# Properties predicted by machine learning

Hf2AsBiS2 (space group Imm2, no. 44) | ML-r2SCAN | density 8.79 g/cm³
MgMn5Ti2 (space group Immm) | ML-r2SCAN | plasmonic quality −ε1/ε2 at 633 nm 0.10
Th6Mn23InPd3Pt2 (space group P3m1, no. 156) | ML-r2SCAN | interband ε2 (0.5 eV) 83
CaOs2O6 (space group P-31m, no. 162) | ML-r2SCAN | distance to the next conduction band of its spin 0.03 eV
YLu2Mn2BiO12 (space group Cmce, no. 64) | ML-r2SCAN shifted to the HSE06 gap | onset of direct absorption at 10 per μm 2.56 eV
La8Ir3Te4S (space group Imma, no. 74) | ML-r2SCAN+rVV10 | interband ε2 (0.75 eV) 14.4
Ti5S7 (space group C2/m) | ML-r2SCAN | bulk over shear modulus 1.45
FeF2 (110) on monoclinic Al2O3 (100) | ML-r2SCAN+rVV10 | interface dipole 0.48 eV
RaLaCaRuO6 (space group I-4, no. 82) | ML-r2SCAN+U shifted to the HSE06 gap | refractive index at long wavelengths 2.25
ZrVAu4 (space group F-43m) | ML-r2SCAN | longitudinal sound speed 3.93 km/s
NiMnSO6 (space group P42nm, no. 102) | ML-r2SCAN+U | bulk over shear modulus 1.87
Ca2InPd3Sb4 (space group P-4m2, no. 115) | ML-r2SCAN | cohesive energy 3.60 eV/atom
AlSiO3 (space group P-31m), at 300 K | ML-r2SCAN | frequency below which heat is carried (90%) 290 cm-1
Ca5BaTe6 (space group C2/m, no. 12) | ML-r2SCAN+rVV10 | vibrational free energy (100 K) 14.4 meV/atom
Ga5GeS4 (space group Immm, no. 71) | ML-r2SCAN | unscreened plasma energy of free electrons 5.24 eV
Hf3GaC (space group Cmcm, no. 63) | ML-r2SCAN | widest phonon gap 228 cm-1